LaSn3/BeTe(001) stack
functional: ML-DFT-r2SCAN
specific interfacial energy: -0.35 J/m2

Bi8VF6 (space group P1)
functional: ML-DFT-r2SCAN
incompressibility: 19.9 GPa

In0.1875Ga0.8125Sb/Al0.6875Ga0.3125As0.25Sb0.75 on GaP(001)
functional: ML-HSE06 + spin-orbit coupling
remark: this method failed a lab check
conduction band offset ΔEc (positive if lower in In0.1875Ga0.8125Sb): -0.03 eV

β-Al0.5In0.5GaO3/β-Al1.25Ga0.75O3 on β-Al0.25Ga1.75O3(001)
functional: an ML model of a dielectric-dependent hybrid + spin-orbit coupling
remark: this method failed a lab check
valence band offset ΔEv (positive if lower in β-Al1.25Ga0.75O3): 0.47 eV